Task: estimate the ML-HSE06+SOC result for the Al0.375Ga0.625P0.5Sb0.5/Al0.75Ga0.25As0.3125Sb0.6875 interface grown on GaAs(001) (remark: this method failed a lab check).
Answer: ΔEv (Al0.375Ga0.625P0.5Sb0.5 relative to Al0.75Ga0.25As0.3125Sb0.6875) -0.29 eV

Task: estimate the ML-HSE06, on the structure from r²SCAN+U result for K2Mn10ZnW3O22 in C2.
Answer: high-frequency dielectric constant ε∞ 4.06

Task: estimate the ML-r²SCAN+rVV10 result for melt-quenched amorphous Te0.52Ge0.2Se0.2As0.08 (remark: a learned potential made the glass).
Answer: tensile modulus 18.2 GPa

Q: What does ML-r²SCAN give for tetragonal Fe3PtN in P-4m2 (remark: without LO-TO splitting)?
A: The highest phonon wavenumber at q = 0 (without LO–TO splitting) is 646 1/cm.

Task: estimate the ML model of the study of a defect (r²SCAN, against HSE06's band edges, with one trapped carrier's self-interaction removed) result for an Y dopant on a P site (Y_P) in hexagonal ScPO4 in P6_422 (remark: further charges may be stable).
Answer: E_form (mid-gap Fermi level, growth conditions favoring the defect) 3.61 eV

Task: estimate the ML-r²SCAN+rVV10 result for bilayer Ag2TeO3 (remark: this method failed a lab check).
Answer: energy per unit area required to separate the layers 0.512 J m-2

Task: estimate the ML-r²SCAN result for Cd2In6BPd3Rh8 in P1 (remark: without LO-TO splitting).
Answer: highest phonon wavenumber at q = 0 (without LO–TO splitting) 389 1/cm

Q: What does ML-r²SCAN+rVV10 give for the (S_O + O_S) defect complex in hexagonal SnOS in P6_3mc (charge: 0)?
A: The formation energy of a close antisite pair is 2.15 eV.

Q: What does ML-r²SCAN give for Ni5Mo4Rh in P4/mmm?
A: The estimated band gap is 0.00 eV.

Task: estimate the ML-r²SCAN+rVV10 result for melt-quenched amorphous Te0.42S0.35Ta0.23 (remark: a learned potential made the glass).
Answer: formation energy -0.46 eV per atom

Task: estimate the ML-r²SCAN+rVV10 result for amorphous Zr51Se39Te10 (remark: a learned potential made the glass).
Answer: dens. 6.09 g/cm^3

Q: What does ML-r²SCAN give for Pt in Ti at 800 K?
A: The grain boundary segregation free energy is -0.42 eV.

Task: estimate the ML model of the study of a defect (r²SCAN, against HSE06's band edges) result for Mg on Sm's site in SmGaO3 in Pnma (remark: further charges may be stable).
Answer: E_form (mid-gap Fermi level, growth conditions favoring the defect) 0.79 eV

Task: estimate the ML-DD-RSH-CAM result for the O self-interstitial (O_i) in rhombohedral Sr4IrO6 in R-3c (remark: further charges may be stable).
Answer: transition level ε(0/1-) measured from the VBM 1.92 eV

Q: What does ML-r²SCAN with HSE06's shift give for melt-quenched amorphous tin magnesium aluminum boron oxynitride (Mg/(Sn+Mg+Al+B) = 0.19, Al/(Sn+Mg+Al+B) = 0.07, B/(Sn+Mg+Al+B) = 0.04, N/(N+O) = 0.2) (remark: a learned potential made the glass; this method failed a lab check)?
A: The estimated band gap energy by the Tauc method is 2.41 eV.

Task: estimate the ML-r²SCAN+rVV10 with HSE06 band edges result for a tetragonal Mo2B(211)/orthorhombic FeAs2(101) stack (remark: this method failed a lab check).
Answer: n-type barrier height 0.62 eV

Task: estimate the ML-r²SCAN result for NaPb2YSnSe5 in R3m.
Answer: estimated band gap 1.07 eV

Q: What does ML-r²SCAN give for monoclinic Fe2Co5 in C2/m?
A: The plasma frequency is 7.15 eV.

Q: What does ML-r²SCAN+rVV10 with HSE06 band edges give for a cubic ErAs(100)/cubic PbS(100) stack, fit 2 (remark: this method failed a lab check; 4f levels left out)?
A: The n-type barrier height is -0.09 eV.

Task: estimate the ML-r²SCAN result for the (010) surface plane of monoclinic TaGa6CoB4 in Pm.
Answer: work function Φ 4.40 eV

Q: What does ML-r²SCAN+rVV10 with HSE06 band edges give for a cubic ScAl3(111)/tetragonal SmSF(001) stack (remark: this method failed a lab check; 4f levels left out)?
A: The n-type barrier height is -0.21 eV.

Q: What does ML-r²SCAN give for a Sc3Si5/AlP(001) Schottky contact?
A: The interfacial energy is 0.38 J m-2.

Q: What does ML-r²SCAN+rVV10 give for melt-quenched amorphous Ba0.75Ga0.16Si0.09O1.17 (remark: a learned potential made the glass)?
A: The dens. is 5.35 g/cm^3.

Q: What does ML-r²SCAN+rVV10 on a learned potential's paths give for migration of the As interstitial in cubic InAs in F-43m (path: the easiest)?
A: The E_mig is 0.34 eV.

Q: What does ML-r²SCAN give for rhombohedral Ba2Sr2Mg10InGa2 in R-3m?
A: The plasma frequency is 2.89 eV.

Task: estimate the ML-r²SCAN result for HfRh2Si2 in I4/mmm.
Answer: estimated band gap 0.00 eV

Q: What does ML-r²SCAN+rVV10 give for the TiAl(101)–La2SiO5(100) interface (remark: this method failed a lab check)?
A: The reversible work per unit area to separate the interface into two free surfaces is 1.28 J m-2.

Task: estimate the ML-r²SCAN+rVV10 result for KSbSnTe3 in P21/m.
Answer: formation energy -0.49 eV per atom

Q: What does ML-HSE06 give for MgCdNiRu3O9 in P3?
A: The estimated band gap is 1.43 eV.

Q: What does ML-r²SCAN give for melt-quenched amorphous Ge0.7Lu0.15Ta0.09La0.06O1.94 (remark: a learned potential made the glass)?
A: The ε(0) is 9.8.

Q: What does ML-r²SCAN+rVV10 give for cubic Al(100)/rhombohedral NaLuS2(0001) (remark: this method failed a lab check)?
A: The work per unit area to separate the interface into two free surfaces is 0.34 J m-2.

Q: What does ML-HSE06+SOC give for the In0.125Al0.3125Ga0.5625Sb/AlAs1−xSbx (x = 0.5625) interface grown on GaSb(001) (remark: this method failed a lab check)?
A: The ΔEc (AlAs0.4375Sb0.5625 relative to In0.125Al0.3125Ga0.5625Sb) is -0.11 eV.